Estimated by a model fitted to DFT

According to ML-estimated r²SCAN+rVV10, TaN(10-11) [P-6m2] on tetragonal Ti2N(210) has a work of separation of 4.05 J/m².
According to ML-estimated r²SCAN+rVV10, Li(110) on a WB(112) (α-MoB structure) substrate (remark: this method has passed no lab check, and failed one on pairs that react) has a work of separation of 2.4 J/m².
At the ML-estimated r²SCAN+rVV10 level, P63/mmc ScTe(10-11) on P4/mmm CuAu(001) shows a work of separation of 2.47 J/m².
At the ML-estimated r²SCAN+rVV10 level, FeB-type TiB(001) on cubic HfO2(111) (remark: this method failed a lab check: work of separation) shows a work of separation of 1.87 J/m².
According to ML-estimated r²SCAN+rVV10, Pb(111) on Ti-ended Ti2SC(0001) (211 MAX structure) (remark: this method has passed no lab check, and failed one on pairs that react) has a work of separation of 2.6 J/m².
At the ML-estimated r²SCAN+rVV10 level, tetragonal Rb2HgO2(001) on palmierite-type Ba3P2O8(0001) shows a work of separation of 0.44 J/m².
At the ML-estimated r²SCAN+rVV10 level, tetragonal TiAl(001) on tetragonal WB(001) shows a work of separation of 5.72 J/m².
At the ML-estimated r²SCAN+rVV10 level, P21/c Pt5Se4(001) on Im-3m Mo(110) shows a work of separation of 2.95 J/m².
At the ML-estimated r²SCAN+rVV10 level, face-centered cubic Rh(111) on CsCl-type ErMg(111) shows a work of separation of 4.22 J/m².
According to ML-estimated r²SCAN+rVV10, hexagonal GaN(10-10) on rhombohedral CaUO4(01-12) has a work of separation of 1.11 J/m².
At the ML-estimated r²SCAN+rVV10 level, monoclinic AlGa3N4(010) [wurtzite (11-20)] on orthorhombic TlF(100) shows a work of separation of 0.59 J/m².
According to ML-estimated r²SCAN+rVV10, orthorhombic CuTe(001) on body-centered cubic Na(100) has a work of separation of 1 J/m².